Nb2RuMn4B2 (Pmmn) / ML-GGA-PBEsol / resistivity at 300 K: 99 μΩ cm
Ti10In2Pt4C5Se2 (Pmc21) / ML-r²SCAN / resistivity at 300 K: 46 μΩ cm